compound, symmetry, method, me* (DOS) [m₀]
ZnGeF6, R-3, ML-DFT (r2SCAN), 0.52
MgNbV2O6, P1, ML-r2SCAN+U, 8.9
GaFeTlF₆, C2/c, ML-r2SCAN+U, 0.56
Sr3SnTe4, R-3m, ML-r2SCAN+rVV10, 0.72
Y₅CuTe₈, C2, ML-r2SCAN+rVV10, 0.61
CuAgSr₂Te₂F₂, P-4m2, ML-DFT (r2SCAN), 0.28
Al₅CuSe₈, P-42m, ML-DFT (r2SCAN), 0.30
C₁₇H₁₇NIr₄Zn, C2, ML-r2SCAN+rVV10, 4.9